# Values estimated by a neural network for possibly hypothetical materials (not calculations)

Q: What does ML-DFT (r2SCAN) give for a dilute S solute in Hf (hafnium) (P6₃/mmc)?
A: The enthalpy of solution from the pure element is -0.46 eV.

Task: estimate the ML-hybrid DFT (HSE06) result for a (111̄)-oriented Pd₃(SbO₄)₂ surface (P1̄) (from the bulk band edges).
Answer: ionisation energy 6.86 eV